Compound & Space group & Case & Method & Remark & Result \\
\hline
KBaScGe2O7 & P21/c & F on O's site, in the growth that favours it most & ML-r2SCAN with HSE06 band edges & further charges may be stable & formation energy with Fermi level in mid gap 0.5 eV \\
TiO$_{2}$ (titanium dioxide) & P4$_{2}$/nmc & interstitial iron atom, in the growth that favours it most & ML-r2SCAN with HSE06 band edges & further charges may be stable & formation energy with Fermi level in mid gap -1.0 eV \\
NdPS & Pnma & N on S's site, in the growth that favours it most & ML-r2SCAN with HSE06 band edges & further charges may be stable & formation energy with Fermi level in mid gap 2.6 eV \\
spinel Y$_{2}$MgSe$_{4}$ & - & nitrogen replacing selenium, in the growth that favours it most & ML-r2SCAN+rVV10 with HSE06 band edges & further charges may be stable & formation energy with Fermi level in mid gap 1.8 eV \\
Al1 Ga3 In4 P8 & C2 & gallium on the indium site, in the growth that favours it most & ML-r2SCAN with HSE06 band edges & further charges may be stable & formation energy with Fermi level in mid gap 0.0 eV \\
Li1 Na1 Te1 & P4/nmm & native tellurium interstitial, in the growth that favours it most & ML-r2SCAN+rVV10 with HSE06 band edges & further charges may be stable & formation energy with Fermi level in mid gap 1.9 eV \\
Bi2AsS2 & C2/m & P on S's site, in the growth that favours it most & ML-r2SCAN+rVV10 with HSE06 band edges & further charges may be stable & formation energy with Fermi level in mid gap 0.5 eV \\
SnS (tin monosulfide) & Cmcm & interstitial hydrogen atom & an ML model of the study of a defect (r2SCAN+rVV10, against HSE06's band edges) & further charges may be stable & defect's formation energy in mid-gap, under the growth that favours it 1.5 eV \\
GdHoO3 & Pnma & Gd vacancy, in the growth that favours it most & ML-r2SCAN with HSE06 band edges & further charges may be stable & formation energy with Fermi level in mid gap -0.4 eV \\
SrY$_{2}$O$_{4}$ (strontium yttrium oxide) & Fd$\bar{3}$m & hydrogen replacing oxygen, in the growth that favours it most & ML-r2SCAN with HSE06 band edges & further charges may be stable & formation energy with Fermi level in mid gap 0.3 eV \\
ZnGa2Se4 & I-4 & Co on Ga's site, in the growth that favours it most & ML-r2SCAN with HSE06 band edges & further charges may be stable & formation energy with Fermi level in mid gap 0.4 eV \\
TiV2O7 & Pa-3 & Mn on Ti's site & an ML model of the study of a defect (r2SCAN, against HSE06's band edges) & further charges may be stable & defect's formation energy in mid-gap, under the growth that favours it 0.2 eV \\